Estimates, from a fitted model

Columns: ML-estimated unit-cell parameter a [Angstrom]; ML-estimated volume per atom [Å³/atom]; ML-estimated polycrystalline bulk modulus [GPa]; ML-estimated thermal conductivity [W/(cm K)]; ML-estimated Debye temperature [K]
K₂PdBr₀.₄Cl₃.₆ (#123): 7.2, 29.5, 14.5, 0.0115, 185
CsVTeO₆ (#227): 10.7, 15.52, 81, 0.0196, 342
Ba2CuZnO4 (P4/mmm): 4.48, 16.31, 87, 0.0222, 331
Lu9.1Cd3.9Pd (P63/mmc): 8.6, 25.4, 66, 0.124, 195
LuAgFe₄ (#216): 7.1, 15.04, 122, 0.138, 305
Na₂.₇₉P₀.₂₁S₀.₅ (#225): 9.0, 27.8, 17.5, 0.203, 276
In₀.₉₇Al₀.₀₃Te (#129): 7.8, 30.9, 28.0, 0.0084, 163
CsSrFeF₆ (#227): 9.7, 17.59, 36.3, 0.0150, 258